crystal & space group & theory & plasma frequency [eV] \\
\hline
Ca-Pt-Al compound CaPtAl5 & No. 123 & ML-r2SCAN & 5.10 \\
Hf-Cu-In compound HfCuIn2 & No. 123 & ML-r2SCAN & 4.94 \\
yttrium zirconium telluride (YZr4Te8) & No. 166 & ML-r2SCAN+rVV10 & 3.05 \\
SmRu4B4 & I41/acd & ML-r2SCAN & 2.06 \\